Estimated by a model fitted to DFT

According to surrogate r2SCAN+rVV10, cubic Co$_{2}$MnSi(111) deposited on orthorhombic NiSi(001) has a W$_{sep}$ of 4.31 J/m².
According to surrogate r2SCAN+rVV10, C2/m BiSe2(100) on I4/mmm SnF4(001) has a W$_{sep}$ of 0.23 J/m².